Machine-learning estimates, not calculations

compound  method  remark  separation work [J m-2]
Fm-3m Na<sub>2</sub>Se(111) covered by I4/mmm Pt<sub>2</sub>Si(112)  ML-estimated r2SCAN+rVV10  this method failed a lab check: work of separation  0.7
Pm-3m ErMg(111) covered by P6/mmm MgB<sub>2</sub>(10-10)  ML-estimated r2SCAN+rVV10  -  3.8
P-4m2 AlInAs<sub>2</sub>(112) [zincblende (110)] covered by R-3m Ba<sub>3</sub>Nb<sub>2</sub>O<sub>8</sub>(01-12)  ML-estimated r2SCAN+rVV10  -  1.2
Fd-3m ZnGa<sub>2</sub>O<sub>4</sub>(111) covered by Pm-3m TiRu(111)  ML-estimated r2SCAN+rVV10  this method failed a lab check: work of separation  3.5
P63/mmc Nb2AlC(0001) on P4/nmm ZrSiSe(001)  ML-estimated r2SCAN+rVV10  -  2.7
P63/mmc Co(0001) on I41/amd SrCu2O2(100)  ML-estimated r2SCAN+rVV10  this method failed a lab check: work of separation  1.4
R-3m AgInO<sub>2</sub>(01-12) covered by Pnma Pt<sub>2</sub>Ge<sub>3</sub>(100)  ML-estimated r2SCAN+rVV10  this method failed a lab check: work of separation  1.5
P6/mmm BaAg<sub>5</sub>(11-21) covered by I4/mmm NbGa<sub>3</sub>(112)  ML-estimated r2SCAN+rVV10  -  2